Surrogate-model predictions (not simulated directly)

triclinic ordered LiHfAgTe1.5Se1.5 [P-1]
functional: ML-HSE06 with spin-orbit coupling where it matters, averaged at 300 K, over all directions
average hole effective mass (HSE06): 0.35 m0

tetragonal GaTiAsO6 [P4_2nm]
functional: ML-r²SCAN
effective mass of holes: 1.65 m0